Surrogate-model predictions for real and hypothetical materials (not simulated directly).

zircon-type HfSiO4(101)/rhombohedral Sb2Te2Se(0001) heterojunction | ML-r²SCAN+rVV10 with HSE06 band edges | ΔE_v (film relative to the substrate): -2.23 eV
Hf2Mn2Cr2Re3W [R3m] | ML-r2SCAN | estimated band gap E_g: 0.00 eV
Zr3Zn7In3Ni3Rh3 [No. 216] | ML-r2SCAN | formation energy per atom: -0.44 eV atom⁻¹
Ga3SbAs2 [I-4m2], at 300 K | ML-r²SCAN+rVV10 | isotopically pure lattice thermal conductivity: 25.0 W m⁻¹ K⁻¹
Li2NiO2 [No. 36] | ML-r²SCAN+U | shear modulus: 56 GPa
PbGe12Si11O48 [No. 1] | ML-HSE06 | estimated band gap E_g: 4.54 eV
Na4Ca7MgGa10 [No. 38] | ML-r2SCAN | resistivity ρ at 300 K: 66 micro-ohm cm
Na6Li2InF11 [P-1] | ML-r²SCAN and HSE06 | static ε_r: 7.1
Ta2SiTe4 [No. 2] | ML-r²SCAN+rVV10 (remark: without LO-TO splitting) | highest optical phonon frequency at Γ: 383 1/cm
Cs2PoBr6 [Fm-3m] | ML-HSE06 | high-frequency dielectric constant ε_∞: 3.75
amorphous Sr18S82 | ML-r²SCAN+rVV10 (remark: a learned potential made the glass) | formation energy per atom: -0.55 eV atom⁻¹
amorphous Ti52K48 | ML-r2SCAN (remark: a learned potential made the glass) | formation energy per atom: 0.10 eV atom⁻¹
trigonal SnS2(0001)/cubic RuSi(100) heterojunction | ML-r²SCAN+rVV10 with HSE06 band edges | ΔE_v (film relative to the substrate): -1.49 eV
In0.75Al0.25As0.8125P0.1875/AlxGa1−xSb (x = 0.25) heterojunction (substrate: GaSb(001)) | ML-HSE06 + SOC (remark: this method failed a lab check) | ΔE_v (first layer relative to the second layer): -0.56 eV
CdSbP [No. 5], Si_P center | ML-r²SCAN+rVV10 with HSE06 band edges (remark: further charges may be stable) | ε(0/-) − E_v: 0.00 eV
Co7Al (310) [No. 229] | ML-r2SCAN | E_ad of H using r²SCAN: -0.67 eV
In0.5625Al0.4375As0.375P0.625/AlAs heterojunction (substrate: GaP(001)) | ML-HSE06 + SOC (remark: this method failed a lab check) | ΔE_c (second layer relative to the first layer): -0.10 eV
La3Ga6Se6Cl4F2 [Pm] | ML-r2SCAN | shear modulus: 15.9 GPa
Cr8N15 (001) [No. 2] | ML-r2SCAN | surface energy per unit area: 1.27 J/m²
Na(110) on LaScO3(100) (orthorhombic perovskite structure) | ML-r²SCAN+rVV10 (remark: this method failed a lab check) | ideal work of separation: 0.64 J/m²
BaSc3Hg2Te6Se2 (001) [No. 12] | ML-RPBE | C adsorption energy (RPBE): 4.29 eV
tetragonal LaOF(001)/cubic LiI(110) heterojunction, fit 2 | ML-r²SCAN+rVV10 with HSE06 band edges | ΔE_v (film relative to the substrate): -1.25 eV
Ni3Sb/AlGaSb2(110) | ML-r2SCAN | areal energy density of the interface: 0.47 J/m²
melt-quenched amorphous 33.8In2O3–33.8SiO2–13.2Al2O3–19.1SnO2 (mol%) | ML-r²SCAN+rVV10 (remark: a learned potential made the glass) | tensile modulus: 104 GPa
Cu2GaAlTe4 [I-4], N on Te's site | ML-r²SCAN+rVV10 with HSE06 band edges (remark: further charges may be stable) | ε(0/-) − E_v: 0.02 eV
amorphous S50Sb47Se3 | ML-r²SCAN with HSE06's shift (remark: a learned potential made the glass; this method failed a lab check) | estimated Tauc gap energy E_T: 1.18 eV
crystalline AgScC2 on amorphous HfO2 | ML-r2SCAN (remark: a learned potential made the glass; this method failed a lab check) | effective work function of the metal on the dielectric: 3.69 eV
CdSe/InxAl1−xSb (x = 0.125) heterojunction (substrate: ZnTe(001)) | ML-HSE06 + SOC (remark: this method failed a lab check) | ΔE_v (first layer relative to the second layer): -1.28 eV
Gd3AsO7 [No. 62] | ML-r2SCAN | hole effective mass: 2.63 m₀
Al0.1875Ga0.8125N/In0.0625Al0.875Ga0.0625N on CdO(0001) | ML-HSE06 + SOC (remark: this method failed a lab check) | ΔE_v (first layer relative to the second layer): 0.31 eV
Nb6LuPt (111) [No. 200] | ML-r2SCAN | surface energy per unit area: 2.21 J/m²
FeSn/Ge(110) | ML-r²SCAN with HSE06 band edges (remark: this method failed a lab check) | φ_Bn: 0.54 eV